At the ML-HSE06 hybrid DFT level, a chromium dopant on an arsenic site in AsI3 [R-3] (remark: further charges may be stable) shows a (0/−) level relative to the valence band maximum of 1.49 eV. At the ML-DD-RSH-CAM level, a missing tellurium atom in GaZnKTe3 [Cm] (remark: further charges may be stable) shows a (0/−) level relative to the valence band maximum of 1.63 eV. At the ML-HSE06 hybrid DFT level, a manganese dopant on a holmium site in HgHo2O4 [C2/m] (remark: further charges may be stable; 4f levels left out) shows a (0/−) level relative to the valence band maximum of 1.81 eV. At the ML-HSE06 hybrid DFT level, a sulfur dopant on a fluorine site in AuAgF4 [I4/mcm] (remark: further charges may be stable) shows a (0/−) level relative to the valence band maximum of 1.82 eV. According to ML-HSE06 hybrid DFT, a vanadium dopant on a bismuth site in BiSb3Te6 [Cm] (remark: further charges may be stable) has a (0/−) level relative to the valence band maximum of 0.18 eV. At the ML-r2SCAN+rVV10 with HSE06 band edges level, antisite lithium on the potassium sublattice in CeLiKSe3 [P2_1/m] (remark: further charges may be stable) shows a (0/−) level relative to the valence band maximum of 1.89 eV. According to ML-r2SCAN with HSE06 band edges, a niobium dopant on a tungsten site in W2CuBiO8 [P-1] (remark: further charges may be stable) has a (0/−) level relative to the valence band maximum of 0.59 eV. At the ML-HSE06 hybrid DFT level, an oxygen interstitial in ordered Ge0.25Si0.75O2 [P3_221] (remark: further charges may be stable) shows a (0/−) level relative to the valence band maximum of 3.85 eV. According to ML-r2SCAN+rVV10 with HSE06 band edges, a chromium dopant on a tellurium site in ScSiTe3 [P-31m] (remark: further charges may be stable) has a (0/−) level relative to the valence band maximum of 0.74 eV. At the ML-HSE06 hybrid DFT level, an oxygen interstitial in YRhB2O6 [P-3] (remark: further charges may be stable) shows a (0/−) level relative to the valence band maximum of 1.75 eV. At the ML-HSE06 hybrid DFT level, an antimony interstitial in ordered Ga0.5Al0.5Sb [P-4m2] (remark: further charges may be stable) shows a (0/−) level relative to the valence band maximum of 0.73 eV. At the ML-HSE06 hybrid DFT level, a nitrogen dopant on a selenium site in GaSe2 [P1] (remark: further charges may be stable) shows a (0/−) level relative to the valence band maximum of 0.50 eV. At the ML-r2SCAN with HSE06 band edges level, Ni on Bi's site in Ni2BiSbO6 [C2/m] (remark: further charges may be stable) shows a (0/−) level relative to the valence band maximum of 1.19 eV. At the ML-HSE06 hybrid DFT level, a nitrogen dopant on a tellurium site in BiCu2Al3Ba2Te9 [Cm] (remark: further charges may be stable) shows a (0/−) level relative to the valence band maximum of 0.05 eV. At the ML-r2SCAN+rVV10 with HSE06 band edges level, Cd on Se's site in Cd3BeSe4 [I-42m] (remark: further charges may be stable) shows a (0/−) level relative to the valence band maximum of 2.17 eV. According to ML-HSE06 hybrid DFT, S on Sb's site in ScSbO4 [P21/c] (remark: further charges may be stable) has a (0/−) level relative to the valence band maximum of 2.73 eV.